Surrogate-model predictions

| compound | space group | case | method | remark | result |
|---|---|---|---|---|---|
| Si (silicon) | - | interstitial F adjacent to interstitial vanadium | ML-predicted HSE06 | shallow levels aren't counted | trap level Et − Ev (0/+) 0.67 eV |
| crystalline InGaZnO4, with Ga and Zn ordered in rows | - | complex of an extra Co atom between lattice sites and H at an interstitial site at nearest-neighbour separation | ML-estimated HSE06 | shallow levels aren't counted | location of ε(+4/+3) above the valence band edge 0 eV |
| wurtzite AlN | - | As on N's site next to a vacancy of N | surrogate HSE06 | shallow levels aren't counted | transition level above valence band (+3/+2) 0.92 eV |
| 4H-SiC | - | C substituting for Si with substitutional Zn on the C site as its nearest neighbour | ML-HSE06 | shallow levels aren't counted | E(0/-1) − E_VBM 1.34 eV |
| tungstenite (WS2) | P63/mmc | Cl on the S sublattice and Li on the W sublattice side by side | estimated HSE06 | shallow levels aren't counted | transition level above valence band (-1/-2) 0.69 eV |
| rock-salt MgO | - | Sc_Mg-Y_Mg complex | ML-HSE06 | shallow levels aren't counted | position of the +1/0 level above the VBM 6.02 eV |
| m-HfO2 | - | interstitial Fe paired with a Na atom at an interstitial site | ML-predicted HSE06 | shallow levels aren't counted | position of the +2/+1 level above the VBM 3.33 eV |
| α-Al2O3 | - | Cl on the O sublattice and Be on the Al sublattice side by side | ML-estimated HSE06 | shallow levels aren't counted | +3/+2 level, VBM-referenced 0.04 eV |
| hexagonal GeO2 | - | single P atom replacing Ge directly beside the Na interstitial | estimated HSE06 | shallow levels aren't counted | ε(+2/0) above the valence band maximum 3.78 eV |
| c-BN | - | Zr substituting for B beside Si replacing a B atom | estimated HSE06 | shallow levels aren't counted | position of the -1/-2 level above the VBM 5.74 eV |
| alpha-quartz SiO2 | - | interstitial K atom in the first coordination shell of the V_Si defect | ML-HSE06 | shallow levels aren't counted | ε(-2/-3) above the valence band maximum 5.34 eV |
| diamond-cubic Ge | Fd-3m | nearest-neighbor pair of lutetium in place of one germanium atom and indium substituting for germanium | ML-predicted HSE06 | shallow levels aren't counted | ε(0/-2) − E_V 0.7 eV |
| SiGe, ordered as zinc blende (the real alloy is random) | - | Pt at a Si site beside C replacing a Si atom | surrogate HSE06 | shallow levels aren't counted | ε(0/-1) referenced to the valence band edge 0.58 eV |
| β-Ga2O3 | - | nearest-neighbor pair of a vacancy on the Ga site and Mo in place of one Ga atom | surrogate HSE06 | shallow levels aren't counted | (-1/-2) level measured from the valence band maximum 2.91 eV |
| 2H-MoS2 | - | vacancy on the S site beside Al substituting for Mo | ML-estimated HSE06 | shallow levels aren't counted | transition level above valence band (-1/-2) 0.46 eV |
| zircon-type ZrSiO4 | - | 1NN complex of Mo occupying one Si site with the N-on-O substitution | ML-HSE06 | shallow levels aren't counted | energy of the +1/0 transition above the valence band top 3.93 eV |
| tetragonal SrTiO3 | - | Zn on Sr's site next to interstitial Li | estimated HSE06 | shallow levels aren't counted | +2/+1 ionization level above the VBM 0.39 eV |
| diamond | - | substitutional Mg on the C site in the first coordination shell of one Ag atom in place of a host C atom | surrogate HSE06 | shallow levels aren't counted | E(-2/-3) − E_VBM 5.07 eV |
| cubic yttrium(III) oxide | No. 206 | complex formed by antisite Y on the O sublattice and an interstitial vanadium atom | estimated HSE | shallow levels aren't counted | (4+/2+) defect level above the top of the valence band 2.83 eV |
| wurtzite GaN | P63mc | interstitial H next to interstitial vanadium (V, which isn't a vacancy) | estimated HSE06 hybrid DFT | shallow levels aren't counted | transition level above valence band (+2/+1) 2.03 eV |
| monoclinic ZrO2 | - | complex of an extra, interstitial chlorine atom and a hydrogen interstitial | ML-HSE06 | shallow levels aren't counted | position of the +2/+1 level above the VBM 2.21 eV |
| HfZrO4 | Pc | La occupying one Hf site in the first coordination shell of a single Si atom replacing Zr, an ordered alloy | surrogate HSE06 | shallow levels aren't counted | +2/+1 charge-state transition energy above the VBM 0.47 eV |
| wurtzite ZnO | - | Co_i interstitial paired with a potassium interstitial | ML-HSE06 | shallow levels aren't counted | transition level above valence band (+3/+2) 0.81 eV |
| zinc-blende InP | - | interstitial Cl with Si substituting for P as its nearest neighbour | estimated HSE06 | shallow levels aren't counted | position of the 0/-2 level above the VBM 1.3 eV |
| zinc-blende GaAs | - | W-on-Ga substitution in the first coordination shell of a single Si atom replacing Ga | ML-HSE06 | shallow levels aren't counted | thermodynamic +1/0 level above the valence band 1.02 eV |
| rhombohedral LaAlO3 | - | interstitial Cl atom paired with the Fe-on-La substitution at nearest-neighbour distance | ML-HSE06 | shallow levels aren't counted | +3/+2 level relative to the VBM 0.11 eV |
| wurtzite BeO | - | Fe_Be-Re_Be complex | ML-estimated HSE06 | shallow levels aren't counted | transition level above valence band (0/-1) 6.93 eV |
| sinoite (Si2N2O) | - | nearest-neighbour configuration of one Fe atom in place of a host Si atom and one Na atom in place of a host Si atom | surrogate HSE06 | shallow levels aren't counted | -4/-5 charge-state transition energy above the VBM 5.67 eV |
| fluorite CeO2 | - | interstitial Ce next to interstitial Li | surrogate HSE06 | shallow levels aren't counted | transition level for +4/+3 relative to the VBM 2.95 eV |
| cubic In2O3 | - | Ti occupying one In site with substitutional Se on the O site as its nearest neighbour | surrogate HSE06 | shallow levels aren't counted | transition level above valence band (+3/+1) 1.1 eV |
| cubic Cu2O | #224 | complex of N on the O site and the vanadium interstitial | ML-HSE06 | shallow levels aren't counted | transition level above valence band (+1/0) 1.65 eV |